Crystal  Symmetry  Case  Method  Remark  Result
melt-quenched amorphous 64.6HfO2-22.2SiO2-5.8Y2O3-7.4GeO2 (mol%)  -  -  ML-r2SCAN meta-GGA  a learned potential made the glass  DC dielectric constant 14.1
Ti  P63/mmc  dilute Pt solute  ML-r2SCAN meta-GGA  -  solution energy E_sol (elemental solute reference) -1.80 eV